Values estimated by a neural network for known or invented materials (not simulated directly).

Within ML-r²SCAN, amorphous CoGeP (atomic ratio Co:Ge:P = 61:19:20) (remark: a learned potential made the glass) is found to have a ρ of 7.84 g/cm³.

Ru2P on SiGe(110) was studied in ML-r2SCAN with HSE06 band edges (remark: this method failed a lab check), where its n-SBH equals 0.64 eV.